formula & functional & remark & tensile modulus [GPa] \\
\hline
amorphous Si₀.₆Sb₀.₀₈Te₀.₁₆Se₀.₁₆ & ML-r²SCAN+rVV10 & a learned potential made the glass & 45.9 \\
amorphous Si₀.₇Nb₀.₁₈Sn₀.₁₂O₂.₀₉ & ML-r²SCAN+rVV10 & a learned potential made the glass & 62 \\
amorphous Bi₀.₄₄Ta₀.₃₂Sr₀.₂₄O₁.₇ & ML-r²SCAN+rVV10 & a learned potential made the glass & 55 \\
amorphous Sn₀.₅₁Ga₀.₃₉In₀.₁O₁.₇₅ & ML-r²SCAN+rVV10 & a learned potential made the glass & 128 \\